Estimates, from a fitted model

For each compound: ML-estimated average atomic volume [Å³/atom]; ML-estimated thermal conductivity [W m⁻¹ K⁻¹]; ML-estimated melting point [K]
Pb0.75Sn0.25S 25.7 0.65 1114
HgH4N2 10.85 2.50 502
NaMnNbO₄ (Cmcm, #63) 12.18 2.01 1485
TaTlB₁.₅La₀.₅O₆ 14.05 1.30 1481
K₂Nb₀.₉₆Mo₀.₀₄O₂F₃ 16.38 1.27 1021
Eu2SeS2 24.1 1.92 1724
Li₈HfCo₂HgF₂₀ 10.97 1.47 889
EuSi2Rh3 16.19 20.5 1983
CsLaO₂ 21.2 1.94 1919
CaB2Se0.1S3.9 18.61 2.81 1119
TlInGeO4 15.52 1.86 1272
K2Sb4O11 (C2/m) 14.64 5.0 1557
Ag₃.₄Ba₆Sn₃.₆S₁₆ 26.0 0.72 1311
CsSnC2O4F 17.18 1.23 790
C₂Sb₀.₉Sn₀.₁Nb₂ (I4/mmm, #139) 14.46 14.8 2024
La₄Mo₄S₁₁ 20.7 1.88 1714